Within ML-r2SCAN+rVV10 and r2SCAN, tetragonal Cu₂InUTe₄ [No. 121] is found to have a total infrared intensity of 789 km/mol.
Within ML-r2SCAN and HSE06, rhombohedral Ca₄PtO₆ [No. 167] is found to have a total infrared intensity of 7102 km/mol.
Within ML-r2SCAN and HSE06, tetragonal CrC₄N₆ [No. 136] is found to have a total infrared intensity of 8514 km/mol.
Within ML-r2SCAN+U and HSE06, tetragonal Al₂V₃Ga₂Cu₂O₁₅ [No. 102] is found to have a total infrared intensity of 28107 km/mol.
tetragonal SrHfN₂ [No. 129] was studied in ML-r2SCAN, where its total infrared intensity equals 5602 km/mol.
Within ML-r2SCAN, orthorhombic sulfate of potash (K₂SO₄) [No. 70] is found to have a total infrared intensity of 2807 km/mol.
Within ML-r2SCAN, tetragonal Ta₄Ir₅Sb₅ [No. 82] is found to have a total infrared intensity of 3403 km/mol.
orthorhombic Cu₂SiSe₃ [No. 36] was studied in ML-r2SCAN, where its total infrared intensity equals 1171 km/mol.
Within ML-r2SCAN, cubic Cs₂Pb₂(CO₃)₃ [No. 199] is found to have a total infrared intensity of 11821 km/mol.
Within ML-r2SCAN, monoclinic RaZn(CO₃)₂ [No. 15] is found to have a total infrared intensity of 7333 km/mol.
Within ML-r2SCAN, hexagonal AgScO₂ [No. 194] is found to have a total infrared intensity of 3268 km/mol.
Within ML-r2SCAN, orthorhombic YCdS₂Cl [No. 62] is found to have a total infrared intensity of 2022 km/mol.
Within ML-r2SCAN, cubic Ca₄OS₃ [No. 215] is found to have a total infrared intensity of 3725 km/mol.
Within ML-r2SCAN+rVV10 and r2SCAN, tetragonal Ca₄As₂Te [No. 122] is found to have a total infrared intensity of 2544 km/mol.
Within ML-r2SCAN+rVV10 and r2SCAN, rhombohedral KPrSe₂ [No. 166] is found to have a total infrared intensity of 870 km/mol.
Within ML-r2SCAN, hexagonal Sr₂MnNbV₂O₁₁ [No. 176] is found to have a total infrared intensity of 17600 km/mol.
Within ML-r2SCAN+rVV10 and r2SCAN, rhombohedral Bi₃GaS₆ [No. 160] is found to have a total infrared intensity of 7124 km/mol.
orthorhombic ZnInO(SbO₄) [No. 62] was studied in ML-r2SCAN and HSE06, where its total infrared intensity equals 4988 km/mol.
Within ML-r2SCAN, orthorhombic silver(I) selenate (Ag₂SeO₄) [No. 70] is found to have a total infrared intensity of 2483 km/mol.
Within ML-r2SCAN+U and PBEsol+U, cubic GdCu₃Al₄S₁₂ [No. 204] is found to have a total infrared intensity of 9926 km/mol.
SrCu2GeS4 [I-42m] was studied in ML-r2SCAN, where its total infrared intensity equals 1941 km/mol.
La3Lu9As4O28 [Immm] was studied in ML-r2SCAN, where its total infrared intensity equals 29033 km/mol.
Within ML-r2SCAN, orthorhombic Sm₃NSe₃ [No. 62] is found to have a total infrared intensity of 4975 km/mol.
monoclinic Rb₂CeYS₄ [No. 10] was studied in ML-r2SCAN+rVV10 and r2SCAN, where its total infrared intensity equals 2813 km/mol.